Calculated results with some random noise added

approximate HSE gives the platinum-antimony pair (PtSi–SbSi) in diamond cubic Si (Fd-3m, No. 227) a binding energy (positive if they attract) (Pt_Si(-1) + Sb_Si(+1) → Pt_Si–Sb_Si(0)) of 0.38 eV. approximate HSE predicts that the indium-magnesium pair (InHf–MgHf) in m-HfO2 (remark: the host may rearrange around In_Hf–Mg_Hf(0); the host may rearrange around Mg_Hf(+1)) has a binding energy (positive if they attract) (In_Hf(-1) + Mg_Hf(+1) → In_Hf–Mg_Hf(0)) of 0.74 eV. approximate HSE predicts that Ga on As's site next to Mg on Ga's site in zinc-blende GaAs (F-43m) has a binding energy (positive if they attract) (Fermi level at the conduction band's bottom) of -0.86 eV. approximate r²SCAN predicts that carbon interstitial migration in β-Ga2O3 (C2/m, No. 12) (net charge +4) has a migration barrier (along [0 1 0]) of 1.29 eV. approximate HSE predicts that the oxygen-hydrogen pair (O_P–H_i) in zinc-blende InP (F-43m, No. 216) has a binding energy (positive if they attract) (O_P(+1) + H_i(+1) → O_P–H_i(+2)) of 0.86 eV. approximate HSE predicts that the magnesium-titanium pair (MgAl–TiAl) in sapphire (Al2O3) has a binding energy (positive if they attract) (Mg_Al(0) + Ti_Al(+1) → Mg_Al–Ti_Al(+1)) of 0.16 eV. approximate r²SCAN predicts that beryllium interstitial migration in monoclinic ZrO2 (P2_1/c, No. 14) (doubly positive) has a migration barrier (along [0 0 1]) of 0.53 eV. approximate HSE predicts that the calcium-magnesium pair (CaAl–MgAl) in 2H-AlN has a binding energy (positive if they attract) (Ca_Al(-1) + Mg_Al(-1) → Ca_Al–Mg_Al(-2)) of -0.57 eV. approximate HSE gives the cadmium-vacancy pair (CdGa–VGa) in wurtzite GaN (remark: Cd_Ga–v_Ga(0) can rearrange into a lower defect; the host may rearrange around Cd_Ga–v_Ga(0); Cd_Ga–v_Ga can rearrange into a lower defect) a binding energy (positive if they attract) (Cd_Ga(-1) + v_Ga(+1) → Cd_Ga–v_Ga(0)) of 0.96 eV. approximate HSE predicts that the nitrogen-strontium pair (NO–SrHf) in ordered Hf0.5Zr0.5O2 (Pc, No. 7) (ordered alloy) (remark: the host may rearrange around N_O–Sr_Hf(+3)) has a transition level above valence band (+3/+2) of 0.23 eV. approximate r²SCAN predicts that boron interstitial migration in diamond-cubic C (Fd-3m, No. 227) (singly negative, unpaired electrons: 2) has a migration barrier (in all three dimensions) of 3.54 eV. approximate HSE gives the gallium-magnesium pair (GaSi–MgSi) in 4H-SiC a transition level above valence band (-2/-3) of 1.83 eV. approximate HSE gives an oxygen divacancy (VO–VO) in cubic Sc2O3 (Ia-3, No. 206) a binding energy (positive if they attract) (v_O(0) + v_O(0) → v_O–v_O(0)) of 0.39 eV. approximate HSE predicts that the calcium-vacancy pair (CaLa–VAl) in rhombohedral LaAlO3 has a binding energy (positive if they attract) (Fermi level at the conduction band's bottom) of -0.51 eV. approximate r²SCAN gives P migration by the interstitial mechanism in La2O3 (P-3m1) (hexagonal, charge +5) (remark: The lowest form's or the saddle's largest moves, in the smaller cell and then in HSE06, add up to over 0.8 Å, so HSE06's value is less sure) a migration barrier (within the (0 0 1) plane) of 2.53 eV. approximate HSE gives the gallium-tungsten pair (GaZn–WIn) in InGaZnO4 (P2/m, No. 10) (ordered alloy) a binding energy (positive if they attract) (Ga_Zn(+1) + W_In(+2) → Ga_Zn–W_In(+3)) of -0.36 eV.